Neural-network predictions for possibly hypothetical materials.

compound & symmetry & theory & result \\
\hline
PbSe(110) with a CsICl2(10-11) overlayer & - & ML-r2SCAN+rVV10 with HSE06 band edges & valence offset (film less substrate) -1.80 eV \\
DyHf2In & Fm-3m, No. 225 & ML-DFT (r2SCAN) & phonon-limited resistivity at 300 K 60 μΩ cm \\